# Neural-network predictions for known or invented materials (not simulated directly)

crystal & space group & functional & Abbe number (νd) \\
\hline
C21H19Cr3O4 & P1 & ML-r²SCAN+rVV10 shifted to the HSE06 gap & 12.8 \\
Tl3BaCd2F9 & P-3m1 & ML-r²SCAN shifted to the HSE06 gap & 34.6 \\
MgMoO4 & C2/m & ML-r²SCAN shifted to the HSE06 gap & 30.9 \\
Lu(OH)2Br & P2221 & ML-r²SCAN+rVV10 shifted to the HSE06 gap & 44.1 \\
B7H4BrNO3 & P-1 & ML-r²SCAN+rVV10 shifted to the HSE06 gap & 31.0 \\
ThCdAs2O8 & I-4c2 & ML-r²SCAN shifted to the HSE06 gap & 45.9 \\
Sr5InGaB2O11 & Fd-3m & ML-r²SCAN shifted to the HSE06 gap & 50.9 \\
C7H3Br2NS & P-1 & ML-r²SCAN+rVV10 shifted to the HSE06 gap & 15.1 \\
Ba3CaZrTiRh2O11 & Cm & ML-r²SCAN shifted to the HSE06 gap & 15.4 \\
(NH4)2ZnNi(SCN)6 & P21/c & ML-r²SCAN+rVV10 shifted to the HSE06 gap & 25.6 \\
La3ScTe6 & R-3 & ML-r²SCAN shifted to the HSE06 gap & 5.85 \\
Gd2Lu3Sc3Fe8Se24 & P212121 & ML-r²SCAN+U shifted to the HSE06 gap & 5.74 \\
FrNa4Co2AgF14 & Cmmm & ML-r²SCAN+U shifted to the HSE06 gap & 11.5 \\
Cs4SeSCl8 & I4/mmm & ML-r²SCAN+rVV10 shifted to the HSE06 gap & 7.5 \\
RbV3O8 & P21/m & ML-r²SCAN shifted to the HSE06 gap & 14.8 \\
C7H7Cl2CuNO & P-1 & ML-r²SCAN+rVV10 shifted to the HSE06 gap & 19.7 \\
Si5H12ClNO & P21/c & ML-r²SCAN+rVV10 shifted to the HSE06 gap & 33.5 \\
C6H18F4O2P2Si & P21/c & ML-r²SCAN+rVV10 shifted to the HSE06 gap & 79 \\
garnet-type Ca3Tm2Ge3O12 & - & ML-r²SCAN shifted to the HSE06 gap & 52.2 \\
KNa2GaN2 & I4/mmm & ML-r²SCAN shifted to the HSE06 gap & 11.3 \\
MgSiO3 & Pmma & ML-r²SCAN shifted to the HSE06 gap & 78 \\
RbCsSr2Br6 & R3 & ML-r²SCAN+rVV10 shifted to the HSE06 gap & 37.2 \\
K3Na3CdBr8 & R-3m & ML-r²SCAN+rVV10 shifted to the HSE06 gap & 32.9 \\
C8H13ClN2O4Sn & P21/m & ML-r²SCAN+rVV10 shifted to the HSE06 gap & 33.2 \\
Pb3H3CsN2O3S & P21/c & ML-r²SCAN+rVV10 shifted to the HSE06 gap & 10.9 \\
K3GeF7 & P-6m2 & ML-r²SCAN shifted to the HSE06 gap & 112 \\
CsBiH & P1 & ML-r²SCAN+rVV10 shifted to the HSE06 gap & 5.48 \\
Fr2UWBr5F6 & P21 & ML-r²SCAN+U shifted to the HSE06 gap & 17.3 \\
BaSr3Ga4Cl4O8 & P-1 & ML-r²SCAN shifted to the HSE06 gap & 47.3 \\
KAcSeTe & R3m & ML-r²SCAN+rVV10 shifted to the HSE06 gap & 9.5 \\
AgRbPbF6 & P312 & ML-r²SCAN shifted to the HSE06 gap & 23.3 \\
Pb3SbF9 & P4/nmm & ML-r²SCAN+rVV10 shifted to the HSE06 gap & 30.5 \\